Estimates, from a fitted model

# ML-estimated coefficient of thermal conductivity [W/(m K)]; ML-estimated elastic modulus E [GPa]; ML-estimated bulk modulus [GPa]; ML-estimated shear modulus μ [GPa]; ML-estimated Debye temperature [K]
Li₃LaCl₆ 1.13, 37.8, 31.3, 15, 282
BaIn2GeTe6 0.477, 33.6, 24.5, 13, 157
Cu₃NbS₃.₄₃Se₀.₅₇ 2.83, 66, 44.8, 27, 287
PrWClO₄ 1.96, 83, 70, 32, 287
Cu₀.₉₈Ga₀.₀₂O 6.4, 94, 121, 36, 345
Cs₄FeBr₆ 0.56, 16.6, 13.9, 6.3, 123
HfCoAs 6.3, 238, 176, 90, 374
Ca₀.₉₉Sm₀.₀₁Ta₂O₆ 3.08, 202, 150, 80, 450
BSbPdSe5 1.79, 31.2, 27.2, 12, 166
TaTe₅ 9.1, 40.8, 34.4, 16, 143
CrIn₂Te₂O₁₀ 5.2, 194, 164, 76, 457
Er2Co12Ta3As7P6 10.3, 238, 169, 90, 396
ZnBi₂S₄ 0.90, 49.6, 36.8, 19, 202